# Neural-network predictions for materials that may not exist

Within ML-r²SCAN+U, Ra3Mg2O8 in R-3m is found to have a CBM effective mass of 0.86 mₑ.
Within ML-r²SCAN, AlW4S8 in No. 157 is found to have a CBM effective mass of 4.9 mₑ.
Within ML-r²SCAN, VIrSn in No. 216 is found to have a CBM effective mass of 0.43 mₑ.
KMg4Sb3 in No. 123 was studied in ML-r²SCAN+rVV10, where its CBM effective mass equals 0.36 mₑ.
Within ML-r²SCAN, ScAl2Sn3F15 in No. 1 is found to have a CBM effective mass of 1.91 mₑ.
Li2Cu2O(SO4)2 in No. 155 was studied in ML-r²SCAN+U, where its CBM effective mass equals 9.8 mₑ.
SrCdGeSe4 in No. 40 was studied in ML-r²SCAN+rVV10, where its CBM effective mass equals 0.47 mₑ.
NaGa4Al7O16 in No. 194 was studied in ML-r²SCAN, where its CBM effective mass equals 0.69 mₑ.